Machine-learning estimates, not calculations

HfO2, interstitial Cd atom, q = +2, polar orthorhombic | ML-HSE06 | hopping barrier for long-range diffusion: 1.66 eV
ZrSiO4 (I41/amd), Cl substituting O and migrating via a O vacancy carrying total charge +1, zircon-type | estimated r2SCAN | migration enthalpy: 4.2 eV
ZnO (P63mc), Zr migration by the interstitial mechanism, wurtzite, charge +2 | surrogate r2SCAN | migration barrier: 1.19 eV
SiC (F-43m), vacancy-mediated calcium diffusion, 3C, on Si's site, paired with a vacancy of Si, charge 0 | estimated HSE06 | energy barrier for diffusion (excluding formation): 5.78 eV
α-Al2O3, Nb in interstitial configuration in charge state +3 | ML-estimated HSE06 | kinetic barrier to long-range diffusion: 3.48 eV
Y3Al5O12 (Ia-3d), +3 state of the Br interstitial, garnet | surrogate r2SCAN | long-range migration barrier: 1.41 eV
TiC (Fm-3m), substitutional Au on the Ti sublattice diffusing with a Ti vacancy, rock-salt | estimated r2SCAN | migration barrier: 5.13 eV
Si3N4 (P63/m), mobile interstitial C in charge state +2, β-phase | ML-predicted r2SCAN | hopping barrier for long-range diffusion: 1.08 eV
Sc2O3 (Ia-3), substitutional La on the Sc sublattice diffusing with a Sc vacancy in charge state -3, bixbyite | ML-estimated r2SCAN | migration barrier: 2.78 eV
TiSi2, Au_Si bound to a nearest-neighbour Si vacancy, C54 | ML-r2SCAN | activation energy for migration: 1.33 eV
LaAlO3, Zr_int in the +2 charge state, rhombohedral | surrogate r2SCAN | kinetic barrier to long-range diffusion: 1.65 eV
CdTe (F-43m), S(i) in charge state 0, zinc-blende | surrogate HSE06 | rate-limiting migration barrier: 0.66 eV
Cu2O, Al on interstitial sites carrying total charge +3, cuprite | ML-estimated r2SCAN | activation energy for migration: 0.77 eV
Si (Fd-3m), Cr_int carrying total charge +1, diamond-cubic | ML-predicted r2SCAN | migration enthalpy: 0.75 eV
InGaAs2 (P-4m2), migration of interstitial gold, ordered zinc-blende, charge -1 | ML-r2SCAN | migration energy: 0.58 eV
MoS2, mobile interstitial H with charge -1, bulk 2H | surrogate HSE06 | activation energy for migration: 1.09 eV